At the ML-r2SCAN+rVV10 level, ordered Rb2As1.75P0.25Pd in P1, no. 1 shows an effective mass of electrons of 1.3 m0.
According to ML-hybrid DFT (HSE06), Cr on Ga's site in Ga3AlAs4 in I-42m (remark: further charges may be stable) has a (+1/0) thermodynamic transition level above the valence band edge of 0.1 eV.
At the ML-hybrid DFT (HSE06) level, a (132)-oriented surface of FeIn(PO4)2 in Imm2, no. 44 (from the bulk band edges) shows an IP of 9.2 eV.
According to ML-hybrid DFT (HSE06), BaMnAl4Se8 in P-4, no. 81 has an optical permittivity ε_opt of 5.2.
According to ML-DFT (r2SCAN), Mg6Mn3Al4Ru3N14 in Imma, no. 74 has a bare plasma frequency ωpl of 1.6 eV.
According to an ML model of a learned potential, amorphous AlSiLaOx (Al:Si:La = 44:36:20) has a mass density (ρ) of 3.4 g/cm^3.
According to ML-HSE06 on a learned potential's paths, Rb migration by the vacancy mechanism in RbCeSe2F in P21/m (charge: 1, path: the easiest) has an Em of 0.6 eV.
At the ML-RPBE level, the (010) surface of Sr6Mg14Al3Bi2 in Immm shows a RPBE adsorption energy of COOH of -1.5 eV.
According to ML-DFT (r2SCAN), the Te impurity in Cu at T = 850 K has a free energy of grain boundary segregation of -0.9 eV.
According to ML-DFT (r2SCAN), Zn5Fe6Si in Immm, no. 71 has a bare plasma frequency ωpl of 3.8 eV.
According to ML-DFT (r2SCAN), a (0001)-oriented surface of Na4CdAs2 in R-3m, no. 166 has a surface formation energy of 0.2 J m-2.
At the ML-DFT (r2SCAN) level, the Tl impurity in Cu at T = 450 K shows a free energy of grain boundary segregation of -0.8 eV.
According to ML-r2SCAN+rVV10, a (120)-oriented surface of Sr2CaAs2 in Ibam, no. 72 has an IP of 3.1 eV.
According to ML-r2SCAN+rVV10, amorphous S66C15N14H5 at 2.468 g/cm³ (remark: a learned potential made the glass) has a formation energy of 0.2 eV/atom.
At the ML model of a dielectric-dependent hybrid with spin–orbit coupling level, the junction between strontium stannate and Pb0.5Sr0.5TiO3, (001) orientation, at the in-plane lattice constant of La0.5Y0.5ScO3 (remark: this method failed a lab check) shows a valence band step from the second layer to the first layer of -1.7 eV.
At the ML-r2SCAN+rVV10 level, amorphous LaTiYNbOx (La:Ti:Y:Nb = 67:17:12:4) (remark: a learned potential made the glass) shows a mass density (ρ) of 5.8 g/cm^3.